# Learned estimates of DFT results (not calculations)

[ML-r2SCAN meta-GGA] In2Sn5 (R-3m) (remark: without LO-TO splitting): highest optical phonon frequency at Γ = 136 cm-1